Estimates, from a fitted model

# ML-estimated lattice constant c [Angstrom]
trigonal Li2HfSb2 [P-3]: 6.51
tetragonal Ca0.06Sr0.94Co1.96As2 [I4/mmm]: 12.61
EuPt2Ga3 [P6/mmm]: 4.387
hexagonal CaSiAg [P63/mmc]: 7.81
tetragonal Ag3Sb0.88Sn0.12S4 [I-42m]: 12.07
hexagonal ErZrGe3 [P63/mmc]: 8.16
BiIBr8 [P41]: 14.96
tetragonal Ca1.4Sm0.6CoO4 [I4/mmm]: 13.05
tetragonal V0.84Fe0.21Te [P4/nmm]: 8.88
trigonal Rb3La0.23Sb1.77Br9 [P-3m1]: 10.17
tetragonal F6MnPb [P42/mmc]: 6.75